Surrogate-model predictions

At the estimated r2SCAN+rVV10 level, P63/m Ti3Se4(10-10) on I4/mcm Ta5Si3(101) shows a W_sep of 2.33 J/m^2.
According to estimated r2SCAN+rVV10, P63/mmc Ti3SiC2(0001) on Pm-3m ZrIr3(111) has a W_sep of 4.95 J/m^2.